Surrogate-model predictions

{"formula": "P-3m1 Sc2C(01-11) on Fm-3m Ar(100)", "xc": "estimated r²SCAN+rVV10", "remark": "this method failed a lab check: work of separation", "ideal work of separation [J m⁻²]": 0.15}
{"formula": "orthorhombic AlInN2(010) [wurtzite (10-10)] deposited on orthorhombic BaAu2P4(001)", "xc": "estimated r²SCAN+rVV10", "ideal work of separation [J m⁻²]": 1.71}
{"formula": "P63/mmc Os(0001) on P3121 AlAsO4(10-12)", "xc": "estimated r²SCAN+rVV10", "remark": "this method failed a lab check: work of separation", "ideal work of separation [J m⁻²]": 2.31}
{"formula": "scheelite-structured HfGeO4(112)/Re(0001) interface", "xc": "estimated r²SCAN+rVV10", "remark": "this method failed a lab check: a work of adhesion's change between two substrates", "ideal work of separation [J m⁻²]": 2.18}
{"formula": "tungsten carbide-structured MoC(10−11)/Zr(0001) interface", "xc": "estimated r²SCAN+rVV10", "remark": "this method has passed no lab check, and failed one on pairs that react", "ideal work of separation [J m⁻²]": 4.37}
{"formula": "Pm-3m UO3(110) on P-3m1 MgAl2C2(0001)", "xc": "estimated r²SCAN+rVV10", "ideal work of separation [J m⁻²]": 1.32}
{"formula": "P-6m2 WC(10-10) on Fm-3m TbAs(100)", "xc": "estimated r²SCAN+rVV10", "ideal work of separation [J m⁻²]": 2.26}
{"formula": "R-3m MoB2(10-14) on P63mc MoN(10-11)", "xc": "estimated r²SCAN+rVV10", "ideal work of separation [J m⁻²]": 3.84}
{"formula": "face-centered cubic Al(100) deposited on L12 PaIr3(110)", "xc": "estimated r²SCAN+rVV10", "ideal work of separation [J m⁻²]": 5.01}
{"formula": "V-terminated aluminium diboride-structured VB2(0001)/Ce(001) interface", "xc": "estimated r²SCAN+rVV10", "remark": "this method has passed no lab check, and failed one on pairs that react", "ideal work of separation [J m⁻²]": 3.18}
{"formula": "monoclinic CoGe(110) deposited on trigonal Mg3Sb2(10-11)", "xc": "estimated r²SCAN+rVV10", "remark": "this method failed a lab check: work of separation", "ideal work of separation [J m⁻²]": 1.61}
{"formula": "cubic CdS(110) deposited on double perovskite Ca3WO6(10-1)", "xc": "estimated r²SCAN+rVV10", "ideal work of separation [J m⁻²]": 1.04}
{"formula": "tetragonal TlInSe2(110) deposited on rhombohedral NaNO3(10-14)", "xc": "estimated r²SCAN+rVV10", "ideal work of separation [J m⁻²]": 0.32}
{"formula": "orthorhombic BaPd(010) deposited on tetragonal LuPO4(110)", "xc": "estimated r²SCAN+rVV10", "remark": "this method failed a lab check: work of separation", "ideal work of separation [J m⁻²]": 0.65}
{"formula": "tetragonal Ni3P(110) deposited on orthorhombic Ba5Sb4(100)", "xc": "estimated r²SCAN+rVV10", "remark": "this method failed a lab check: work of separation", "ideal work of separation [J m⁻²]": 1.61}
{"formula": "cubic TmAu(100) deposited on tetragonal TiAlN2(001) [rock salt (100)]", "xc": "estimated r²SCAN+rVV10", "ideal work of separation [J m⁻²]": 2.35}
{"formula": "TiSi2(010) [Fddd] deposited on hexagonal Ta2AlC(0001)", "xc": "estimated r²SCAN+rVV10", "ideal work of separation [J m⁻²]": 4.43}
{"formula": "orthorhombic perovskite LaCrO3(001) deposited on orthorhombic CaTiO3(100)", "xc": "estimated r²SCAN+rVV10", "ideal work of separation [J m⁻²]": 3}
{"formula": "hexagonal close-packed Os(10-10) deposited on cubic PbTe(110)", "xc": "estimated r²SCAN+rVV10", "remark": "this method failed a lab check: work of separation", "ideal work of separation [J m⁻²]": 1.76}
{"formula": "cubic YMg(111) deposited on tetragonal MnIr(112)", "xc": "estimated r²SCAN+rVV10", "ideal work of separation [J m⁻²]": 3.38}
{"formula": "I41/a SrAu2O4(100) on I41/amd GdVO4(110)", "xc": "estimated r²SCAN+rVV10", "ideal work of separation [J m⁻²]": 1.97}
{"formula": "α-Co2Si(001) deposited on tetragonal PdHg(101)", "xc": "estimated r²SCAN+rVV10", "ideal work of separation [J m⁻²]": 2.78}
{"formula": "hexagonal NbN(10-11) deposited on trigonal Sb2Te(0001)", "xc": "estimated r²SCAN+rVV10", "ideal work of separation [J m⁻²]": 1.78}
{"formula": "orthorhombic Ag2SO4(111) deposited on K2NiF4-type Ba2ZrS4(001)", "xc": "estimated r²SCAN+rVV10", "ideal work of separation [J m⁻²]": 1.11}
{"formula": "cubic NiAl(111) deposited on trigonal Ac2O3(0001)", "xc": "estimated r²SCAN+rVV10", "remark": "this method failed a lab check: work of separation", "ideal work of separation [J m⁻²]": 2.1}
{"formula": "P-6m2 MoP(10-11) on P63/mmc Be(0001)", "xc": "estimated r²SCAN+rVV10", "ideal work of separation [J m⁻²]": 3.21}
{"formula": "β-Co(111) deposited on triclinic Te3SeO8(001)", "xc": "estimated r²SCAN+rVV10", "remark": "this method failed a lab check: work of separation", "ideal work of separation [J m⁻²]": 1.53}
{"formula": "hexagonal MgB2(0001) deposited on orthorhombic ScGe(001)", "xc": "estimated r²SCAN+rVV10", "ideal work of separation [J m⁻²]": 3.29}
{"formula": "CsCl-type TiRe(110) deposited on orthorhombic Nb2B3(010)", "xc": "estimated r²SCAN+rVV10", "ideal work of separation [J m⁻²]": 4.62}
{"formula": "orthorhombic perovskite-structured LaGaO3(120)/Mo(110) interface", "xc": "estimated r²SCAN+rVV10", "remark": "this method failed a lab check: a work of adhesion's change between two substrates", "ideal work of separation [J m⁻²]": 1.92}
{"formula": "body-centered tetragonal Pa(101) deposited on hexagonal CaIn2P2(0001)", "xc": "estimated r²SCAN+rVV10", "remark": "this method failed a lab check: work of separation", "ideal work of separation [J m⁻²]": 2.42}
{"formula": "orthorhombic perovskite-structured LaGaO3(100)/Pd(001) interface", "xc": "estimated r²SCAN+rVV10", "remark": "this method failed a lab check: a work of adhesion's change between two substrates", "ideal work of separation [J m⁻²]": 1.56}